Rough figures, taken from calculations and perturbed at random

Formula, Case, Method, Remark, Stabilization energy of the pair in Sr_Hf(0) + v_O(+2) → Sr_Hf–v_O(+2) [eV]
ferroelectric orthorhombic HfO2, first-neighbour pair formed by the O vacancy and substitutional Sr on the Hf site, approximate HSE06, the host may rearrange around Sr_Hf–v_O(+2), 1.17